Estimated by a model fitted to DFT

Ti(0001) on a SiC(110) (zinc blende type) substrate by ML-predicted r²SCAN+rVV10 (remark: this method failed its lab check) => work of separation (WoS) 4.7 J/m^2
TmMg(100)/HfW2(100) by ML-predicted r²SCAN+rVV10 => work of interfacial separation 4 J/m^2
WSi2(001)/Pd5B2(201) by ML-predicted r²SCAN+rVV10 => work of interfacial separation 3.6 J/m^2
TiAl3(001)/Bi2Ti4O11(100) by ML-predicted r²SCAN+rVV10 (remark: this method failed a lab check: work of separation) => work of interfacial separation 1.2 J/m^2
Fm-3m HfC(100) on Pm-3m HoTl(100) by ML-predicted r²SCAN+rVV10 => work of interfacial separation 2.4 J/m^2
Rb2Se3(110)/CaF2(111) by ML-predicted r²SCAN+rVV10 => work of interfacial separation 0.3 J/m^2
ThTe(111)/CuAl2(101) by ML-predicted r²SCAN+rVV10 => work of interfacial separation 2.2 J/m^2
Al3Sc(111) on MoO2(100) (tugarinovite structure) by ML-predicted r²SCAN+rVV10 (remark: this method has passed no lab check, and failed one on pairs that react) => work of separation (WoS) 2.1 J/m^2
Ca(111) on a rhenium diboride-structured ReB2(10−10) substrate by ML-predicted r²SCAN+rVV10 (remark: this method has passed no lab check, and failed one on pairs that react) => work of separation (WoS) 2.9 J/m^2
CuSe2(101)/LaGa2(10-12) by ML-predicted r²SCAN+rVV10 => work of interfacial separation 2.5 J/m^2
Ni3B(011)/Ca3BN3(110) by ML-predicted r²SCAN+rVV10 (remark: this method failed a lab check: work of separation) => work of interfacial separation 2.5 J/m^2
Fm-3m TiC(100) on P63/mmc Ti2InN(0001) by ML-predicted r²SCAN+rVV10 => work of interfacial separation 4.2 J/m^2
LaCuOS(101)/CaGa2As2(10-14) by ML-predicted r²SCAN+rVV10 => work of interfacial separation 1.3 J/m^2
PbSe(100)/RbF(100) by ML-predicted r²SCAN+rVV10 => work of interfacial separation 0.3 J/m^2
IrGe(001)/ZnSe(110) by ML-predicted r²SCAN+rVV10 (remark: this method failed a lab check: work of separation) => work of interfacial separation 0.9 J/m^2
Cu3AsS4(010)/ZrS2(0001) by ML-predicted r²SCAN+rVV10 => work of interfacial separation 0.4 J/m^2
Sn(110)/BaMg2As2(0001) by ML-predicted r²SCAN+rVV10 (remark: this method failed a lab check: work of separation) => work of interfacial separation 0.7 J/m^2
Zr5Ge3(10-10)/YPd3(100) by ML-predicted r²SCAN+rVV10 => work of interfacial separation 4 J/m^2
TmIn3(110)/Hf3AlN(010) by ML-predicted r²SCAN+rVV10 => work of interfacial separation 3.3 J/m^2
V3Sn(111)/KErS2(0001) by ML-predicted r²SCAN+rVV10 (remark: this method failed a lab check: work of separation) => work of interfacial separation 0.4 J/m^2
Cr3C(010)/SrAgP(0001) by ML-predicted r²SCAN+rVV10 (remark: this method failed a lab check: work of separation) => work of interfacial separation 3.1 J/m^2
Au(111)/FeNi(100) by ML-predicted r²SCAN+rVV10 => work of interfacial separation 3.4 J/m^2
Fm-3m Ac(110) on Pnma LaYO3(110) by ML-predicted r²SCAN+rVV10 (remark: this method failed a lab check: work of separation) => work of interfacial separation 1.3 J/m^2
Sr(111) on a rock salt-structured NaCl(001) substrate by ML-predicted r²SCAN+rVV10 (remark: this method failed a lab check: a work of adhesion's change between two substrates) => work of separation (WoS) 0.3 J/m^2
LaSn3(110)/LaTe(100) by ML-predicted r²SCAN+rVV10 => work of interfacial separation 1.1 J/m^2
NbSi2(10-11)/MnPt(110) by ML-predicted r²SCAN+rVV10 => work of interfacial separation 3.3 J/m^2
RbTmO2(10-14)/GdGaO3(100) by ML-predicted r²SCAN+rVV10 => work of interfacial separation 1.4 J/m^2
tetragonal ZrO2(001)/Lu2WO6(101) by ML-predicted r²SCAN+rVV10 => work of interfacial separation 3 J/m^2
MoC(10-11)/Au(110) by ML-predicted r²SCAN+rVV10 => work of interfacial separation 2.8 J/m^2
YGa2(10-11)/Pd(100) by ML-predicted r²SCAN+rVV10 => work of interfacial separation 4 J/m^2
LaSn3(100)/PrOCl(001) by ML-predicted r²SCAN+rVV10 (remark: this method failed a lab check: work of separation) => work of interfacial separation 0.4 J/m^2
Bi4Te3(10-14)/MgTe(10-10) by ML-predicted r²SCAN+rVV10 => work of interfacial separation 0.5 J/m^2